Surrogate-model predictions

Ag(111) [Fm-3m]/Ta₅Si₃(211) [I4/mcm]
functional: ML-r2SCAN+rVV10
work of separation: 2.39 J/m²

La₂Sn₂O₇(100) [Fd-3m]/Cs₂SnCl₆(100) [Fm-3m]
functional: ML-r2SCAN+rVV10
work of separation: 0.5 J/m²

CaF₂(110) [Fm-3m]/Na₃OCl(110) [Pm-3m]
functional: ML-r2SCAN+rVV10
work of separation: 0.77 J/m²

Pm-3m LaMg(110) on Pm-3n Mo3Ga(110)
functional: ML-r2SCAN+rVV10
work of separation: 3.03 J/m²

Ti(10-10) [P6₃/mmc]/Ca₂Si(100) [Pnma]
functional: ML-r2SCAN+rVV10
remark: this method failed a lab check: work of separation
work of separation: 2.13 J/m²

CuInO₂(01-12) [R-3m]/FeP₂(101) [Pnnm]
functional: ML-r2SCAN+rVV10
work of separation: 1.42 J/m²

Pb(001)/Ta₃N₅(110) (pseudobrookite structure)
functional: ML-r2SCAN+rVV10
remark: this method failed its lab check
work of separation: 0.65 J/m²

TaB(001) [Cmcm]/Y₆WO₁₂(10-11) [R-3]
functional: ML-r2SCAN+rVV10
remark: this method failed a lab check: work of separation
work of separation: 2.69 J/m²